At the ML-r2SCAN meta-GGA level, trigonal Al2SiSe in P-3c1, no. 165 (remark: without LO-TO splitting) shows an ω_max(Γ) of 470 1/cm.
According to ML-r2SCAN meta-GGA, Y4CdHg in Fm-3m (remark: without LO-TO splitting) has an ω_max(Γ) of 158 1/cm.
At the ML-r2SCAN meta-GGA level, Nb3Ge in Pm-3n (remark: without LO-TO splitting) shows an ω_max(Γ) of 218 1/cm.
At the ML-r2SCAN meta-GGA level, rhombohedral Ni3Cu2Si2 in R-3m, no. 166 (remark: without LO-TO splitting) shows an ω_max(Γ) of 396 1/cm.
At the ML-HSEsol level, Nb2O5 in P4/n (remark: without LO-TO splitting) shows an ω_max(Γ) of 969 1/cm.
According to ML-r2SCAN+U, monoclinic MgFeAs2O7 in P21/c, no. 14 (remark: without LO-TO splitting) has an ω_max(Γ) of 935 1/cm.
According to ML-r2SCAN+rVV10, monoclinic C7H3NaN2O6 in C2/c, no. 15 (remark: without LO-TO splitting) has an ω_max(Γ) of 3285 1/cm.
At the ML-r2SCAN meta-GGA level, cubic CaPd3O4 in Pm-3n, no. 223 (remark: without LO-TO splitting) shows an ω_max(Γ) of 569 1/cm.